Surrogate-model predictions for possibly hypothetical materials:

When glassy arsenic-tellurium-selenium (37 at.% As, 45 at.% Te and 18 at.% Se) is calculated with ML-r2SCAN (remark: a learned potential made the glass), the static dielectric constant is 21.5.

We ran ML-r2SCAN on CaGd6Cd2S6F12 (P21/c) and found that its static dielectric constant is 16.9.

When Rb2AgAu3I8 (C2/c) is calculated with ML-r²SCAN+rVV10, the hole mass is 1.03 m_e.

We ran ML-r2SCAN on SrZn6Ga4 (P-6m2) and found that its estimated band gap is 0.00 eV.

We ran ML-r²SCAN with HSE06 band edges on the Cr3Si/diamond(111) interface (remark: this method failed a lab check) and found that its electron barrier is 4.02 eV.

When Bi2GeSe4 (R-3m) is calculated with ML-r2SCAN, the hole mass is 0.37 m_e.

When Ge with an a-Nb0.7Ge0.3O2.35 overlayer is calculated with ML-r²SCAN with hybrid band edges (remark: a learned potential made the glass; this method failed a lab check), the electron barrier is 1.27 eV.

When the Ni2Si(100) (Co2Si structure)/RuAl(110) interface is calculated with ML-r²SCAN+rVV10 (remark: this method failed a lab check), the work of separation is 3.92 J/m².

We ran ML-r²SCAN+rVV10 with HSE06 band edges on the PtTe/monolayer GaSe junction (remark: this method failed a lab check) and found that its electron barrier is 1.36 eV.

When KScSe2 (R-3m) is calculated with ML-r²SCAN+rVV10, the mean electron effective mass is 0.72 m_e.

We ran ML-r²SCAN+rVV10 on HfSiO4(101) [I41/amd] deposited on MoS2(0001) [R3m] (remark: this method failed a lab check) and found that its work of separation is 0.48 J/m².

We ran ML-r2SCAN on amorphous Fe50Zn24Zr26 (remark: a learned potential made the glass) and found that its density is 7.34 g/cm³.

When glassy silicon-antimony-tellurium-sulfur (10 at.% Si, 5 at.% Sb, 4 at.% Te and 81 at.% S) is calculated with ML-r²SCAN+D3 (remark: a learned potential made the glass), the formation energy is -0.15 eV/atom.

When GeRh2(P2O7)2 (P-1) is calculated with ML-r2SCAN (remark: without LO-TO splitting), the highest zone-center phonon frequency is 1229 cm-1.

When the ZrSiSe/monolayer GaS junction is calculated with ML-r²SCAN+rVV10 with HSE06 band edges (remark: this method failed a lab check), the electron barrier is 1.35 eV.

We ran ML-r2SCAN on the V2Ga5/GaP(100) interface and found that its interface energy is 1.06 J/m².